Machine-learning estimates for real and hypothetical materials (not calculations).

ML-r2SCAN+rVV10 gives Sr8CaBeBi2Sb6 (space group I4/mmm) a cohesive energy of the solid of 3.44 eV/atom.

ML-r2SCAN+rVV10 with HSE06 band edges gives a nitrogen substitutional on selenium in Ge3TeSe2 (space group P3m1) (remark: further charges may be stable) an Ec − ε(-1/0) of 0.70 eV.

ML-r2SCAN predicts that the K3Zn(NO3)Cl4 (11-1) surface (space group P2/m) has an estimated surface gap of 3.91 eV.

ML-r2SCAN gives LiIn2Ga2AgSe8 (space group P-1) a valence-band separation Ev1 − Ev2 of 0.074 eV.

ML-r2SCAN gives Ca2Pt6B (space group Fm-3m) an elastic constant C11 of 237 GPa.

ML-r2SCAN gives the (100) surface of Sr3P14 (space group P21/c) an estimated surface gap of 1.86 eV.

ML-r2SCAN shifted to the HSE06 gap predicts that NaLiNp2AgAuSe6 (space group I-4) has a direct absorption onset at α = 10 μm⁻¹ of 1.52 eV.

ML-r2SCAN predicts that Ca2MnIr2 (space group Cmmm) has a plasma frequency along the direction where it is highest of 3.91 eV.

ML-r2SCAN+rVV10 gives Cs2LaPuS4 (space group P2/m) a gap to the next-higher conduction band in the same spin channel of 0.02 eV.

ML-r2SCAN predicts that RbAlSiSeO3 (space group P213) has a hole polaron binding energy of 286 meV.

ML-r2SCAN predicts that Mg2NbN3 (space group Amm2) has a phonon contribution to the static permittivity of 7.0.

ML-r2SCAN+rVV10 with HSE06 band edges predicts that cubic K2SnCl6(111) covered by α-BiTaO4(010) has a conduction band discontinuity ΔEc (positive if higher in the film) of 2.41 eV.

ML-r2SCAN shifted to the HSE06 gap predicts that Tl3Al9O2S13 (space group P-6) has a n(E ⊥ c) at 589 nm of 2.30.

ML-r2SCAN+rVV10 predicts that orthorhombic BaNb2O6(001) on a tetragonal InGaSb2(100) [zincblende (110)] substrate has a shortest interfacial contact distance of 2.03 Å.

ML-r2SCAN predicts that MnCr2VTe6 (space group I41/amd) has an absorptive part of the interband relative permittivity at 2 eV of 9.5.

ML-r2SCAN + spin-orbit coupling predicts that SbS2 (space group P-1) has a conduction band spin splitting parameter αc of 0.0000 eV Å.